These calculated values have been blurred a little, so none is exact

Q: What does approximate HSE06 give for Sr replacing a Zr atom beside a Nb atom occupying a Zr site in monoclinic ZrO2 (P21/c) (remark: the host may rearrange around Nb_Zr–Sr_Zr(+1))?
A: The +1/-1 thermodynamic level below the CBM is 4.39 eV.

Task: estimate the approximate HSE06 result for the La_Al-H_i pair in α-Al2O3 (remark: the host may rearrange around La_Al–H_i(+3)).
Answer: +3/+2 level below the conduction band minimum 8.28 eV

Task: estimate the approximate HSE06 result for Ca on La's site in rhombohedral LaAlO3 (R-3c).
Answer: CBM-referenced depth of ε(+1/0) 5.45 eV

Task: estimate the approximate HSE06 result for interstitial oxygen in hexagonal La2O3.
Answer: E_C − ε(0/-2) 3.12 eV

Task: estimate the approximate HSE06 result for a complex of Cu at a site normally held by Ga and N substituting for As at nearest-neighbour separation in zinc-blende GaAs.
Answer: energy of the -1/-2 transition below the conduction band bottom 1.75 eV

Task: estimate the approximate HSE06 result for a vacant hafnium site in zircon-type HfSiO4 (remark: v_Hf(-4) may not be converged).
Answer: -2/-4 level below the conduction band minimum 4.91 eV

Task: estimate the approximate HSE06 result for a single Li atom replacing Al adjacent to one S atom in place of a host N atom in 2H-AlN.
Answer: transition level below conduction band (+2/+1) 5.71 eV

Task: estimate the approximate HSE06 result for the first-neighbour pair formed by a single Mg atom replacing Ga and a vacancy left by a missing Ga atom in wurtzite GaN (remark: Mg_Ga–v_Ga can rearrange into a lower defect).
Answer: transition level below conduction band (-1/-2) 1.56 eV

Task: estimate the approximate HSE06 result for a complex of a Nb_Hf substitution and a H atom at an interstitial site in baddeleyite-type HfO2.
Answer: distance of the -1/-2 level below the conduction band 0.45 eV

Q: What does approximate HSE06 give for one Si atom in an interstitial position next to Sb on the Si sublattice in c-Si?
A: The transition level below conduction band (+3/+2) is 1.42 eV.

Q: What does approximate HSE06 give for Ge substituting for Si paired with Ge substituting for Si at nearest-neighbour distance in β-Si3N4?
A: The transition level below conduction band (0/-2) is 0.66 eV.